# Neural-network predictions for possibly hypothetical materials

Within ML-r²SCAN+U, rhombohedral La₅O₁₈OsTi₄ [R3] is found to have a ΔE_f of -3.36 eV per atom.

monolayer ZrSe2 on Ti(0001) was studied in ML-r²SCAN+rVV10, where its unrelaxed W_sep equals 2.65 J m⁻².

A N-on-Te substitution (NTe) in rhombohedral Sb₂Te₃ [R-3m] was studied in ML-HSE06 (remark: further charges may be stable), where its (0/-1) CTL above the VBM equals 0.00 eV.

tetragonal Co₁₂Fe₃La₄Mn [P-42₁m] was studied in ML-r²SCAN, where its predicted E_gap equals 0.00 eV.

Within ML-r²SCAN and r²SCAN+rVV10, hexagonal Na₃Nb₂Te₆V [P6₃/mcm] is found to have an ion-clamped dielectric constant of 13.1.

Within ML-r²SCAN+rVV10, amorphous HfO₂-SrO-SiO₂-TiO₂ (molar ratio 58:30:8:4) (remark: a learned potential made the glass) is found to have a density (d) of 7.04 g/cm³.

Within ML-r²SCAN, cubic Cu₁₄Mn₁₁Nb₂Ta [P-43m] is found to have an unscreened plasma frequency of 2.38 eV.

the AgSbO₃/AgTaO₃ interface (substrate: NaNbO₃(001)) was studied in an ML model of a dielectric-dependent hybrid+SOC (remark: this method failed a lab check), where its valence-band offset (first layer minus the second layer) equals -0.01 eV.

amorphous B₂O₃-SiO₂-ZrO₂-ZnO (molar ratio 22.7:36.8:34.4:6.1) was studied in ML-r²SCAN+rVV10 (remark: a learned potential made the glass), where its density (d) equals 3.21 g/cm³.

Within an ML model of a dielectric-dependent hybrid+SOC, β-AlGaO3/β-Al0.25In0.5Ga1.25O3 on β-Al1.25Ga0.75O3(010) (remark: this method failed a lab check) is found to have a valence-band offset (first layer minus the second layer) of -0.25 eV.

Vacancy-mediated Pb self-diffusion in tetragonal Nb₂OPb₄ [I4/mmm] (ion charge: 2, path: the easiest) was studied in ML-r²SCAN+rVV10 on a learned potential's paths, where its migration barrier equals 0.53 eV.

triclinic C₁₆H₁₃FN₂O₂ [P-1] was studied in ML-r²SCAN+rVV10, where its ΔE_f equals -0.17 eV per atom.

Within ML-HSE06, monoclinic Co₂NiPdS₈V₂ [C2/m] is found to have a predicted E_gap of 0.00 eV.

O migration by the interstitial mechanism in TiO [P-6m2] (path: the easiest) was studied in ML-r²SCAN on a learned potential's paths, where its migration barrier equals 2.34 eV.

a-Nd₀.₅Sr₀.₅O₁.₀₇N₀.₁₂ on GaN was studied in ML-r²SCAN with hybrid band edges (remark: a learned potential made the glass; this method failed a lab check; 4f levels left out), where its conduction-band offset (insulator minus the semiconductor) equals 0.80 eV.

tetragonal Co₃Zn [P4/mmm] was studied in ML-r²SCAN, where its bulk modulus equals 177 GPa.

Within ML-r²SCAN+rVV10 with HSE06 band edges, the Cs(100) (Im-3m)/YCuO₂(10-10) (P6₃/mmc) interface (remark: this method failed a lab check) is found to have a Schottky barrier Φ_n of 0.59 eV.

Within ML-r²SCAN, the (100) surface of GdBi2O4I [P4/mmm] (from the bulk band edges) is found to have an ionization potential of 5.68 eV.

Within ML-r²SCAN, the (011) orthorhombic AsCsORb₈ surface [Cmcm] is found to have a WF of 1.94 eV.

Within ML-r²SCAN+rVV10, triclinic C₆CoF₂₆O₆Sb₄W [P1] is found to have a predicted E_gap of 1.29 eV.

SrNi4As2 [R-3m] was studied in ML-r²SCAN, where its unscreened plasma frequency equals 3.95 eV.

a film of crystalline V₃Ru on a-Al₂O₃, interfacial oxygen 7 nm⁻² was studied in ML-r²SCAN (remark: a learned potential made the glass), where its rigid work of separation equals 2.11 J m⁻².

Within ML-r²SCAN with HSE06 band edges, Co in an interstitial position (Coᵢ) in rhombohedral As₄Cu₆O₁₂Zn₃ [R3] (at the allowed chemical potentials that minimize its formation energy) (remark: further charges may be stable) is found to have a formation energy with the Fermi level at midgap of 2.65 eV.

Within ML-r²SCAN+rVV10 with HSE06 band edges, Zn(0001) on Al2O3(0001) (corundum structure) is found to have a Schottky barrier Φ_n of 4.88 eV.

the Ar(111) (Fm-3m)/RbLaO₂(10-14) (R-3m) interface, lattice match 2 was studied in ML-r²SCAN+rVV10 (remark: this method failed a lab check), where its ideal work of separation (W_sep) equals 0.12 J m⁻².

Within an ML model of the study of adsorption in HSE06 (starting from r²SCAN's structures), the (110) orthorhombic Ba₂Ge₉Sr₄ surface [Pmc2₁] is found to have a S adsorption energy (HSE06) of -1.77 eV.

triclinic C₁₃H₉BrO [P-1] was studied in ML-r²SCAN and r²SCAN+rVV10, where its static relative permittivity equals 4.00.

Within ML-r²SCAN, the interface between ScGa₂ and AlN(10-10) is found to have a specific interface energy γ_i of 1.63 J m⁻².

Within ML-r²SCAN, tetragonal Ba₂Ru₄SbSn₃ [P-4m2] is found to have a bulk modulus of 85 GPa.

Within ML-r²SCAN, the interface between ReO₃ and ZnS(001) is found to have a specific interface energy γ_i of 0.01 J m⁻².

Within ML-r²SCAN, the (130) surface of ScZr2As [P42/n] is found to have a γ_surf of 1.56 J m⁻².

monolayer antimonene on VTe2 was studied in ML-r²SCAN+rVV10 with HSE06 band edges (remark: this method failed a lab check), where its Schottky barrier Φ_n equals 1.23 eV.